Output of a DFT surrogate (not first-principles results)

an ML model of an optimally tuned hybrid with spin-orbit coupling run on SrAs2O6 (P-1) finished: predicted energy gap = 6.48 eV